Values estimated by a neural network for possibly hypothetical materials (not simulated directly)

RbFeSe5 (Pm) was studied in ML-HSE06+D3, where its predicted electronic band gap equals 1.5 eV.
Ni₅Nb₅Si₆ (Pm) was studied in ML-DFT-r2SCAN, where its E_form equals -0.7 eV per atom.